Surrogate-model predictions

## Co(0001)/BaO-terminated BaTiO<sub>3</sub>(001)
ML-predicted r2SCAN+rVV10 results
remark: this method failed a lab check: a work of adhesion's change between two substrates
interfacial work of separation: 0.84 J/m2

## Sb(0001)/Y<sub>2</sub>Si<sub>2</sub>O<sub>7</sub>(110)
ML-predicted r2SCAN+rVV10 results
remark: this method failed a lab check: a work of adhesion's change between two substrates
interfacial work of separation: 0.32 J/m2

## Na(100) (Im-3m)/As<sub>2</sub>S<sub>3</sub>(010) (P2<sub>1</sub>/c) interface
ML-predicted r2SCAN+rVV10 results
remark: this method failed a lab check: work of separation
interfacial work of separation: 1.28 J/m2

## Nb<sub>2</sub>GaC(0001) (P6<sub>3</sub>/mmc)/Li<sub>3</sub>P(0001) (P6<sub>3</sub>/mmc) interface
ML-predicted r2SCAN+rVV10 results
remark: this method failed a lab check: work of separation
interfacial work of separation: 1.64 J/m2

## Tl(0001)/YB-terminated YB<sub>2</sub>(11−21)
ML-predicted r2SCAN+rVV10 results
remark: this method has passed no lab check, and failed one on pairs that react
interfacial work of separation: 1.15 J/m2

## Ir<sub>3</sub>Si(110) (I4/mcm)/CoSn<sub>2</sub>(110) (I4/mcm) interface
ML-predicted r2SCAN+rVV10 results
interfacial work of separation: 3.62 J/m2

## FePd(001) (P4/mmm)/CdF<sub>2</sub>(111) (Fm-3m) interface
ML-predicted r2SCAN+rVV10 results
remark: this method failed a lab check: work of separation
interfacial work of separation: 1.82 J/m2

## R-3m Ca2AsI(10-14) on Fm-3m GeTe(100)
ML-predicted r2SCAN+rVV10 results
interfacial work of separation: 0.57 J/m2

## LaOCl(001) (P4/nmm)/CdSiAs<sub>2</sub>(110) (I-42d) interface
ML-predicted r2SCAN+rVV10 results
interfacial work of separation: 0.31 J/m2

## MoN(11-20) (P6<sub>3</sub>mc)/LaB<sub>6</sub>(111) (Pm-3m) interface
ML-predicted r2SCAN+rVV10 results
interfacial work of separation: 2.74 J/m2

## Ru<sub>2</sub>Si(100) (Pnma)/ZnS(10-10) (P6<sub>3</sub>mc) [4H polytype] interface
ML-predicted r2SCAN+rVV10 results
remark: this method failed a lab check: work of separation
interfacial work of separation: 1.98 J/m2

## Cs<sub>2</sub>Se<sub>3</sub>(110) (Cmc2<sub>1</sub>)/Ag<sub>2</sub>BaSnS<sub>4</sub>(010) (I222) interface
ML-predicted r2SCAN+rVV10 results
interfacial work of separation: 0.46 J/m2